Surrogate-model predictions

With ML-estimated r2SCAN+rVV10, we obtain for α-Po (100) with a cubic V₃Si (111) overlayer a work of interfacial separation of 2.88 J m⁻².
With ML-estimated r2SCAN+rVV10, we obtain for rhombohedral Ga₂O₃ (101̄1) with a fcc Ni (100) overlayer (remark: this method failed a lab check: work of separation) a work of interfacial separation of 2.38 J m⁻².